{"compound": "amorphous Ge46S29Te18Se7", "method": "ML-r²SCAN+rVV10", "remark": "a learned potential made the glass", "density [g/cm³]": 4.38}